Rough figures, taken from calculations and perturbed at random.

What does approximate PBE0 give for the ε(-/2-) − Ev of the carbon-sulfur pair (C_Si–S_O) in α-quartz silicon(IV) oxide (remark: C_Si–S_O(-2) can rearrange into a lower defect; some electrons of C_Si–S_O(-2) may be the host's own; C_Si–S_O can rearrange into a lower defect; the host may rearrange around C_Si–S_O(-2))? about 7.54 eV.
Approximate r²SCAN+rVV10 with HSE06 band edges puts the conduction band lineup (BiOCl measured from SrFI) for BiOCl on SrFI at about -3.10 eV.
For the oxygen-hydrogen pair (O_N–H_i) in alpha-gallium mononitride, the Ec − ε(2+/0) expected from approximate DFT-HSE06 is 1.1 eV.
For monolayer InSe stacked on monolayer ZrNI (remark: this method failed a lab check: barrier for holes), we find the approximate r²SCAN+rVV10 with HSE06 band edges valence band lineup (ZrNI measured from InSe) to be 0.99 eV.
Our approximate DFT-r2SCAN estimate of the GB segregation free energy for the Tl impurity in Ti at T = 600 K is -0.16 eV.
With approximate DFT-HSE06, the complex binding energy ((P_Ge–V_Ge)^3- from P_Ge^+ + V_Ge^4-, positive = bound) for the phosphorus-vacancy pair (P_Ge–V_Ge) in α-quartz germanium(IV) oxide (#152) (remark: P_Ge–v_Ge(-3) may not be converged; P_Ge–v_Ge can rearrange into a lower defect; v_Ge(-4) may not be converged; v_Ge can rearrange into a lower defect) is 2.5 eV.
Evaluating the valence band lineup (Ca3GeO measured from AlGaAs2) for Imma Ca3GeO(121) on P-4m2 AlGaAs2(100) [zincblende (110)] with approximate r²SCAN+rVV10 with HSE06 band edges gives 1.5 eV.
Here the conduction band lineup (In0.125Al0.75Ga0.125N measured from Al0.1875Ga0.8125N) for the AlxGa1−xN (x = 0.1875)/In0.125Al0.75Ga0.125N heterojunction on GaN(0001) is given by approximate HSE06+SOC as 0.2 eV.
Going by approximate DFT-HSE06, the complex binding energy (neutral pair from neutral constituents, positive = bound) for O on S's site next to Ta on Mo's site in 2H-MoS2 (P63/mmc) should be 0.09 eV.
This section concerns the indium-tin pair (In_Zn–Sn_Zn) in wurtzite zinc monoxide (#186), whose ε(2+/+) − Ev in approximate DFT-r2SCAN is about 0.7 eV.
